- MgHgSe2 (I4/mmm), (001) surface: ML-r2SCAN+rVV10 ionization energy 5.78 eV
- trigonal Ba24 O36 Ru1 Sn5 (P3̄, no. 147), (112̄0) face: ML-r2SCAN ionization energy 2.13 eV
- orthorhombic Ba2 Bi3 Pa1 (Fddd, no. 70), (001) face: ML-r2SCAN ionization energy 3.46 eV
- trigonal As2 Ni1 O6 (P3̄1m, no. 162), (0001) face: ML-r2SCAN+rVV10 ionization energy 6.67 eV
- cubic C1 O7 Ta2 (I4̄3m, no. 217), (110) face: ML-r2SCAN ionization energy 8.25 eV
- monoclinic Co2 Ge1 O4 Zn1 (P2/c, no. 13), (001) face: ML-r2SCAN ionization energy 4.63 eV
- monoclinic Gd1 O6 Rb3 Sc2 (C2/m, no. 12), (101) face: ML-r2SCAN ionization energy 3.39 eV
- monoclinic Li1 O5 Si1 Ta1 (P2₁/c, no. 14), (312̄) face: ML-r2SCAN ionization energy 6.99 eV
- trigonal Cd1 Mg1 S1 Se1 (P3m1, no. 156), (112̄0) face: ML-r2SCAN+rVV10 ionization energy 6.18 eV
- Dy2(CN2)3 (C2/m), (001) surface: ML-r2SCAN (remark: 4f levels left out) ionization energy 5.97 eV
- phenacite (beryllium orthosilicate), (213̄1) face: ML-r2SCAN ionization energy 7.22 eV
- MnTe2 (Pa-3), (100) surface: ML-r2SCAN+rVV10 ionization energy 4.91 eV
- KTlGaHg2F11 (P2/m), (001) surface: ML-r2SCAN ionization energy 7.94 eV
- NaBiSe2 (Fd-3m), (100) surface: ML-r2SCAN+rVV10 ionization energy 5.05 eV
- orthorhombic Cr1 O4 Tl1 (Pnma, no. 62), (101) face: ML-r2SCAN ionization energy 7.08 eV
- orthorhombic potassium metaarsenate (Pbcm, no. 57), (120) face: ML-r2SCAN+U+rVV10 ionization energy 7.13 eV
- monoclinic samarium digermanate (P2₁/c, no. 14), (100) face: ML-r2SCAN (remark: 4f levels left out) ionization energy 6.96 eV
- tetragonal Be2 Ge1 Te4 (I4̄, no. 82), (112) face: ML-r2SCAN+rVV10 ionization energy 5.28 eV
- orthorhombic Gd3 I5 S2 (Pnma, no. 62), (010) face: ML-r2SCAN+rVV10 ionization energy 6.51 eV
- monoclinic KHSO₅·H₂O (C2/c, no. 15), (001) face: ML-r2SCAN+U ionization energy 7.47 eV
- rhombohedral Cl6 Ge1 Ti1 (R3, no. 146), (101̄7) face: ML-r2SCAN+rVV10 ionization energy 7.22 eV
- monoclinic C₁₁H₁₆O₂ (P2₁, no. 4), (102) face: ML-r2SCAN+rVV10 ionization energy 5.34 eV
- MgPtTeO6 (Cmmm), (131) surface: ML-r2SCAN ionization energy 6.81 eV
- monoclinic Mn5 Na4 O12 (C2/c, no. 15), (110) face: ML-r2SCAN ionization energy 4.57 eV